Estimates from a network trained on simulations.

1. Ba16Hf15TeO48 [Cmcm]: ML-r²SCAN CBM effective mass 1.1 mₑ
2. AlZn2Ni3BRh2 [I-4]: ML-r²SCAN plasma frequency 3.3 eV
3. PbZr0.25Sn0.75O3/BaSn0.25Ti0.75O3 on CaSnO3(001): an ML model of a dielectric-dependent hybrid + SOC (remark: this method failed a lab check) Ec(BaSn0.25Ti0.75O3) - Ec(PbZr0.25Sn0.75O3) -0.5 eV
4. SiO2(110) (I-42d) covered by GeS2(001) (P2_1/c): ML-r²SCAN+rVV10 with HSE06 band edges Ev(GeS2) - Ev(SiO2) 2.5 eV
5. Zr3TaNb14PtAu2 [P3m1]: ML-r²SCAN plasma frequency 3.1 eV
6. La3AlThTe7 [R-3]: ML-r²SCAN+rVV10 predicted bandgap 0.8 eV
7. CdZnTe2(001) with a VB overlayer: ML-r²SCAN interface energy 2.3 J m-2
8. melt-quenched amorphous aluminum magnesium phosphorus oxide (Mg/(Al+Mg+P) = 0.15, P/(Al+Mg+P) = 0.05): ML-r²SCAN (remark: a learned potential made the glass) zero-frequency dielectric constant 8
9. MgMoF6 [R-3]: ML-r²SCAN+U CBM effective mass 25 mₑ
10. melt-quenched amorphous SiGaOx (Si:Ga = 69:31): ML-r²SCAN+rVV10 (remark: a learned potential made the glass) ρ 2.8 g cm⁻³
11. SiGe(110) with a LaSe overlayer: ML-r²SCAN with HSE06 band edges (remark: this method failed a lab check) electron barrier height 0.9 eV
12. amorphous Si62Y38 oxynitride with 50% N: ML-r²SCAN+rVV10 (remark: a learned potential made the glass) Young's modulus 134 GPa
13. YFe2Li3 [Pc]: ML-r²SCAN formation energy from the elements 0.1 eV atom⁻¹
14. Cs2Na2Li3Ag3Cl10 [P63/m]: ML-r²SCAN K0 22 GPa
15. RbSrSbO4 [Pnma]: ML-r²SCAN K0 55 GPa
16. Na2CeNiF8 [P-1]: ML-r²SCAN+U+rVV10 predicted bandgap 1.5 eV
17. Ag(110) (Fm-3m)/BaMgGe(001) (Pnma): ML-r²SCAN+rVV10 (remark: this method failed a lab check) separation work 1.4 J m-2
18. Pt3Mo on amorphous Al2O3: ML-r²SCAN (remark: a learned potential made the glass; this method failed a lab check) effective workfunction Φ_eff 5.0 eV
19. RbNb4Br11 [Pmma]: ML-r²SCAN+rVV10 hole effective mass 3.1 mₑ
20. MnSe2 [P6_3mc]: ML-r²SCAN room-temperature resistivity 85 μΩ-cm
21. Tl5BiTe4 [C2/m]: ML-r²SCAN optical dielectric constant 19
22. Al0.8125Ga0.1875As/Al0.125Ga0.875As0.5625Sb0.4375 heterostructure grown on Zn0.6875Cd0.3125S(001): ML-HSE06 + SOC (remark: this method failed a lab check) Ev(Al0.8125Ga0.1875As) - Ev(Al0.125Ga0.875As0.5625Sb0.4375) -1.1 eV
23. NbP4 [C2/c]: ML-r²SCAN (remark: without LO-TO splitting) highest optical phonon frequency at Γ 492 cm-1
24. SrTl(111) (Pm-3m)/HfS2(0001) (P-3m1): ML-r²SCAN+rVV10 (remark: this method failed a lab check) separation work 1.2 J m-2